These calculated values have been blurred a little, so none is exact

formula & symmetry & system & theory & remark & migration barrier (along [0 0 1]) [eV] \\
\hline
polar orthorhombic hafnium(IV) oxide & Pca2$_{1}$ & Al$_{\mathrm{i}}$ diffusion, 3+ charge state & approximate HSE & 1 of the search's elastic bands or relaxations gave no result, which could hide a lower path & 2.38 \\